Surrogate-model predictions

Fm-3m TiN(100) on Pnnm PtGe2(110) by ML-estimated r2SCAN+rVV10 => work of separation 1.1 J/m²
tetragonal TaAs (103) on cubic ScPt (110) by ML-estimated r2SCAN+rVV10 => work of separation 2.15 J/m²
Fe (110) deposited on polar orthorhombic hafnia-type HfO2 (210) by ML-estimated r2SCAN+rVV10 (remark: this method failed a lab check: a work of adhesion's change between two substrates) => work of separation 1.55 J/m²
Al3Sc (111) deposited on Li2O (110) by ML-estimated r2SCAN+rVV10 (remark: this method failed a lab check: a work of adhesion's change between two substrates) => work of separation 1.33 J/m²
CuZn (110) deposited on CeO2 (110) by ML-estimated r2SCAN+rVV10 (remark: this method failed a lab check: a work of adhesion's change between two substrates) => work of separation 1.43 J/m²
CsCl-type TiRe (110) on hexagonal Co (10-10) by ML-estimated r2SCAN+rVV10 => work of separation 4.81 J/m²
tetragonal Nb5Si3 (110) on B2 HoHg (110) by ML-estimated r2SCAN+rVV10 => work of separation 2.95 J/m²
hexagonal Ti2GaC (0001) on tetragonal Ti2N (110) by ML-estimated r2SCAN+rVV10 => work of separation 3.48 J/m²